Surrogate-model predictions

{"compound": "Pm-3m TaIr3(111) on Fddd TiSi2(001)", "method": "ML-predicted r²SCAN+rVV10", "ideal work of separation [J/m²]": 5.1}
{"compound": "cubic Rh(110)/cubic NaCl(110)", "method": "ML-predicted r²SCAN+rVV10", "remark": "this method failed a lab check: work of separation", "ideal work of separation [J/m²]": 0.9}
{"compound": "cubic V3Sb(110)/hexagonal SrAs(10-10)", "method": "ML-predicted r²SCAN+rVV10", "remark": "this method failed a lab check: work of separation", "ideal work of separation [J/m²]": 2.6}
{"compound": "hexagonal Co(0001)/cubic CoSi2(111)", "method": "ML-predicted r²SCAN+rVV10", "ideal work of separation [J/m²]": 4}
{"compound": "tetragonal Ba2ZrS4(001)/cubic LiCl(100)", "method": "ML-predicted r²SCAN+rVV10", "ideal work of separation [J/m²]": 0.4}
{"compound": "Fm-3m ThN(111) on P63mc InN(11-20)", "method": "ML-predicted r²SCAN+rVV10", "remark": "this method failed a lab check: work of separation", "ideal work of separation [J/m²]": 3.4}
{"compound": "P6/mmm BaAg5(0001) on R-3m LiCoO2(0001)", "method": "ML-predicted r²SCAN+rVV10", "remark": "this method failed a lab check: work of separation", "ideal work of separation [J/m²]": 1.3}
{"compound": "cubic La(100)/tetragonal ZnP2(001)", "method": "ML-predicted r²SCAN+rVV10", "remark": "this method failed a lab check: work of separation", "ideal work of separation [J/m²]": 2}
{"compound": "Pm-3m LaZn(111) on Fm-3m Rh2P(111)", "method": "ML-predicted r²SCAN+rVV10", "ideal work of separation [J/m²]": 2.8}
{"compound": "P63/mcm Ta5N6(0001) on Pm-3m SrMg(111)", "method": "ML-predicted r²SCAN+rVV10", "ideal work of separation [J/m²]": 2.2}
{"compound": "tetragonal Pd4S(100)/orthorhombic TaNi3(100)", "method": "ML-predicted r²SCAN+rVV10", "ideal work of separation [J/m²]": 4.2}
{"compound": "hexagonal V2AlC(0001)/hexagonal SrAgP(10-12)", "method": "ML-predicted r²SCAN+rVV10", "remark": "this method failed a lab check: work of separation", "ideal work of separation [J/m²]": 2.6}
{"compound": "Pb(001) on top of polar orthorhombic hafnia-structured HfO2(100)", "method": "ML-predicted r²SCAN+rVV10", "remark": "this method failed a lab check: a work of adhesion's change between two substrates", "ideal work of separation [J/m²]": 0.4}
{"compound": "Fm-3m Li3Sb(110) on P-4m2 AlInP2(112) [zincblende (110)]", "method": "ML-predicted r²SCAN+rVV10", "ideal work of separation [J/m²]": 1}
{"compound": "hexagonal NiAs(10-10)/orthorhombic HfSi(210)", "method": "ML-predicted r²SCAN+rVV10", "ideal work of separation [J/m²]": 1.9}
{"compound": "P21/c Ba2Bi2O5(100) on Pmn21 Cu2ZnSiS4(010)", "method": "ML-predicted r²SCAN+rVV10", "ideal work of separation [J/m²]": 0.7}